- MgRhAuIn [F-43m]: ML-r2SCAN meta-GGA reflectivity at 650 nm 53.2 %
- Ni4Pd3 [R-3, no. 148]: ML-r2SCAN meta-GGA reflectivity at 650 nm 72.3 %
- YSrCa2Pd [P4/mmm, no. 123]: ML-r2SCAN meta-GGA reflectivity at 650 nm 62.0 %
- Sr3Mg4 [I4/mmm, no. 139]: ML-r2SCAN meta-GGA reflectivity at 650 nm 72.8 %
- CaRu2Ge2 [I4/mmm, no. 139]: ML-r2SCAN meta-GGA reflectivity at 650 nm 44.4 %
- AgAu5Ga2 [Immm, no. 71]: ML-r2SCAN meta-GGA reflectivity at 650 nm 74.8 %
- SrCa3Ag2Sn4P6 [R-3m]: ML-r2SCAN+rVV10 reflectivity at 650 nm 40.5 %
- Rh4Ga3Ge [I-43m]: ML-r2SCAN meta-GGA reflectivity at 650 nm 48.1 %
- MgZrPt6 [P4/mmm]: ML-r2SCAN meta-GGA reflectivity at 650 nm 56.3 %
- W7Ir [Im-3m, no. 229]: ML-r2SCAN meta-GGA reflectivity at 650 nm 60.4 %
- HfNiRuZn [Immm]: ML-r2SCAN meta-GGA reflectivity at 650 nm 55.9 %
- Lu8Si3TaS4 [Cm, no. 8]: ML-r2SCAN meta-GGA reflectivity at 650 nm 42.7 %
- Zr4Ti5Pd2 [P2/m, no. 10]: ML-r2SCAN meta-GGA reflectivity at 650 nm 61.7 %
- La2AgAl5 [Cmcm, no. 63]: ML-r2SCAN meta-GGA reflectivity at 650 nm 59.6 %
- CaP4Zn2Ga [R-3m, no. 166]: ML-r2SCAN meta-GGA reflectivity at 650 nm 26.0 %
- La2PdZnAl6 [R-3, no. 148]: ML-r2SCAN meta-GGA reflectivity at 650 nm 60.5 %
- Ca3AuIn3Ga2 [P-62m, no. 189]: ML-r2SCAN meta-GGA reflectivity at 650 nm 64.9 %
- Hf8PdZn3 [P4/mmm]: ML-r2SCAN meta-GGA reflectivity at 650 nm 52.2 %
- Y2MgAg3Sn4 [P-4m2]: ML-r2SCAN meta-GGA reflectivity at 650 nm 55.7 %
- Ba3Pt2Bi4 [C2/m]: ML-r2SCAN+rVV10 reflectivity at 650 nm 46.1 %
- V2TeAuIr2Ga2 [P-4m2, no. 115]: ML-r2SCAN meta-GGA reflectivity at 650 nm 51.3 %
- Th2Pt9Zn [P4/mmm, no. 123]: ML-r2SCAN meta-GGA reflectivity at 650 nm 55.2 %
- TmZr2Pd9 [P4/mmm, no. 123]: ML-r2SCAN meta-GGA reflectivity at 650 nm 58.0 %
- CuSn2Hg3S6 [P-3m1, no. 164]: ML-r2SCAN meta-GGA reflectivity at 650 nm 28.2 %